{"formula": "hexagonal Fe6RuSb2", "sg": "P-62m", "xc": "ML-r²SCAN", "real part of the dielectric constant at a wavelength of 633 nm": -1.6}
{"formula": "tetragonal CaMnSi3", "sg": "I4mm", "xc": "ML-r²SCAN", "real part of the dielectric constant at a wavelength of 633 nm": 3.3}
{"formula": "tetragonal CrMg3Ru2", "sg": "I-4m2", "xc": "ML-r²SCAN", "real part of the dielectric constant at a wavelength of 633 nm": 1.1}
{"formula": "monoclinic CuGeO5W", "sg": "C2/c", "xc": "ML-r²SCAN", "real part of the dielectric constant at a wavelength of 633 nm": 4.2}
{"formula": "monoclinic Ba3Bi4RhSc", "sg": "C2/m", "xc": "ML-r²SCAN", "real part of the dielectric constant at a wavelength of 633 nm": 4.6}
{"formula": "rhombohedral CoS2Te", "sg": "R-3m", "xc": "ML-r²SCAN", "real part of the dielectric constant at a wavelength of 633 nm": 2.3}
{"formula": "SrLa7Ga2Te4Ru2", "sg": "Cmmm", "xc": "ML-r²SCAN", "real part of the dielectric constant at a wavelength of 633 nm": 5.7}
{"formula": "tetragonal Cu2Te2Tl", "sg": "I4/mmm", "xc": "ML-r2SCAN+rVV10", "real part of the dielectric constant at a wavelength of 633 nm": 9.9}
{"formula": "monoclinic CaN6Sc2Ta3", "sg": "C2/m", "xc": "ML-r²SCAN", "real part of the dielectric constant at a wavelength of 633 nm": -4.9}
{"formula": "Zr3PdVIn3", "sg": "P6/mmm", "xc": "ML-r²SCAN", "real part of the dielectric constant at a wavelength of 633 nm": 2.7}
{"formula": "tetragonal NiSe5", "sg": "I4/mcm", "xc": "ML-r²SCAN", "real part of the dielectric constant at a wavelength of 633 nm": -3.2}
{"formula": "cubic Au3Cu5RhSb", "sg": "F-43m", "xc": "ML-r²SCAN", "real part of the dielectric constant at a wavelength of 633 nm": -9.3}